| Crystal | Space group | System | Method | Remark | Result |
|---|---|---|---|---|---|
| Ba3O7Sr4 | No. 71 | Ca incorporated on the Ba sublattice | ML-DD-RSH-CAM | further charges may be stable | (1+/0) level relative to the valence band maximum 1.17 eV |
| Ag10MgTh2Y3 | No. 129 | - | ML-r2SCAN | - | compression modulus 80 GPa |
| yttrium oxide (110) covered by trinickel silicide (110) | - | - | ML-r²SCAN+rVV10 with HSE06 band edges | this method failed a lab check | Schottky barrier height for electrons 1.94 eV |
| Hg3In2Se6 | No. 146 | - | ML-DD-r²SCANH with spin-orbit coupling | - | estimated band gap 1.03 eV |
| stack with a mixed oxide of nickel (75%) and mercury (25%) between amorphous SiO2 and amorphous HfO2 | - | - | ML-r2SCAN | a learned potential made the glass; this method failed a lab check; the HfO2 is largely crystalline | ΔV_T -0.618 V |
| film of lutetium diboride on AlGaN2(0001) | - | - | ML-r²SCAN with HSE06 band edges | this method failed a lab check | Schottky barrier height for electrons 1.47 eV |
| Al3LuO6 | No. 33 | - | ML-r²SCAN+U | - | formation enthalpy -3.50 eV per atom |
| Ti4RhCu | P4/mmm | (101) surface | ML-r2SCAN | - | work function 3.50 eV |
| Se64As12Ge12Te12 glass | - | - | ML-r2SCAN | a learned potential made the glass | ε_s 10.9 |
| Ba2O11Te2V2 | No. 60 | - | ML-r2SCAN | without LO-TO splitting | highest Γ-point phonon frequency 937 cm^-1 |
| Bi2O6Te | No. 88 | at 300 K | ML-r2SCAN | - | isotopically pure κ_ph 2.45 W/(m·K) |
| S43Sb39Se18 glass | - | - | ML-r²SCAN+rVV10 | a learned potential made the glass | density (d) 4.41 g/cm³ |
| SrZrxHf1−xO3 (x = 0.25)/Y0.5Bi0.5Sc0.75Lu0.25O3 heterojunction, pseudomorphic on Ba0.5Sr0.5Hf0.25Sn0.75O3(001) | - | - | an ML model of a dielectric-dependent hybrid + spin-orbit coupling | this method failed a lab check | E_c(Y0.5Bi0.5Sc0.75Lu0.25O3) - E_c(SrZr0.25Hf0.75O3) -0.71 eV |
| Fm-3m MgO(100) on P-3m1 CaCd2Sb2(0001) | - | - | ML-r²SCAN+rVV10 with HSE06 band edges | - | E_v(MgO) - E_v(CaCd2Sb2) -3.20 eV |
| NO4Zr | No. 59 | - | ML-r²SCAN+rVV10 | without LO-TO splitting | highest Γ-point phonon frequency 1532 cm^-1 |
| ZnSCl2 | P1 | (210) surface | ML-r2SCAN | - | E_vac − E_VBM 6.68 eV |
| K3O9U2Y | No. 164 | - | ML-r2SCAN | without LO-TO splitting | highest Γ-point phonon frequency 797 cm^-1 |
| AsClZn2 | No. 141 | (0 0 1) facet | ML-r2SCAN | - | surface formation energy 0.31 J m-2 |
| Ag2InSc2 | No. 127 | - | ML-r2SCAN | - | ω_p 3.78 eV |
| Al2O3-SiO2-Y2O3-TiO2 glass (molar ratio 45:37.2:10.1:7.8) | - | - | ML-r2SCAN | a learned potential made the glass | energy of formation -3.17 eV per atom |
| film of cobalt distannide on O-terminated diamond(100) | - | - | ML-r²SCAN with HSE06 band edges | this method failed a lab check | Schottky barrier height for electrons 3.24 eV |
| AlCuO2 | No. 166 | H interstitial | ML-DD-RSH-CAM | further charges may be stable | (0/1−) level relative to the valence band maximum 3.00 eV |
| AgBO2 | No. 167 | (01-12) facet | ML-r2SCAN | - | E_vac − E_VBM 5.62 eV |
| ZrRuSi on GaN(0001) | - | - | ML-r2SCAN | - | specific interfacial energy 0.42 J m-2 |